Estimated by a model fitted to DFT

surrogate r2SCAN+rVV10 run on Fm-3m PtIn2(111) on P4/nmm BiOI(001) (remark: this method failed a lab check: work of separation) finished: work of separation W_sep = 0.4 J m-2
surrogate r2SCAN+rVV10 run on CuInS2(110) with a Ca(110) overlayer (remark: this method failed a lab check: work of separation) finished: work of separation W_sep = 2.2 J m-2
surrogate r2SCAN+rVV10 run on cubic GeTe(100) with a SrSn2As2(0001) overlayer (remark: this method failed a lab check: work of separation) finished: work of separation W_sep = 0.4 J m-2
surrogate r2SCAN+rVV10 run on Pm-3m CuAu3(110) on Pnma GdScO3(100) (remark: this method failed a lab check: work of separation) finished: work of separation W_sep = 1.6 J m-2
surrogate r2SCAN+rVV10 run on Pm-3n Nb3Sn(110) on Fm-3m Yb(110) finished: work of separation W_sep = 2.4 J m-2
surrogate r2SCAN+rVV10 run on HoS(100) with a ScS(100) overlayer finished: work of separation W_sep = 1.7 J m-2
surrogate r2SCAN+rVV10 run on ScGe(001) with a PrB6(111) overlayer finished: work of separation W_sep = 1.7 J m-2
surrogate r2SCAN+rVV10 run on Nb(110) with a HgIn(10-14) overlayer finished: work of separation W_sep = 2.4 J m-2
surrogate r2SCAN+rVV10 run on SnSe(100) [Pnma] with a Tl(0001) overlayer (remark: this method failed a lab check: work of separation) finished: work of separation W_sep = 0.6 J m-2
surrogate r2SCAN+rVV10 run on WC(11-20) with a LaMg3(110) overlayer finished: work of separation W_sep = 3.2 J m-2
surrogate r2SCAN+rVV10 run on Imma BaPbO3(100) on R-3c ScBO3(10-11) finished: work of separation W_sep = 1.1 J m-2
surrogate r2SCAN+rVV10 run on Nb4O5(201) with a Co2MnAl(111) overlayer finished: work of separation W_sep = 3 J m-2